A fitted model's guesses for real and hypothetical materials (not first-principles results):

ML-DFT (r2SCAN) run on Ba2Ge3O8 (P21) finished: vibrational free energy at 100 K = 62.9 meV atom⁻¹
ML-r²SCAN+rVV10 run on Sc4V2CoTe11S2 (P21/m) finished: vibrational free energy at 100 K = 20.8 meV atom⁻¹
ML-r²SCAN+rVV10 run on KGdSiSe4 (P21) finished: vibrational free energy at 100 K = 22.9 meV atom⁻¹
ML-DFT (r2SCAN) run on SrPd(CO3)2 (R-3) finished: vibrational free energy at 100 K = 95.9 meV atom⁻¹